Machine-learning estimates, not calculations

crystal; method; remark; work of interfacial separation [J m⁻²]
Imm2 Cu2SnTe3(121) on R-3 CaPdF6(01-12); surrogate r2SCAN+rVV10; this method failed a lab check: work of separation; 0.8
film of monoclinic Ni₃Sn₄(201̄) on cubic Mo₃Si(110); surrogate r2SCAN+rVV10; -; 3.9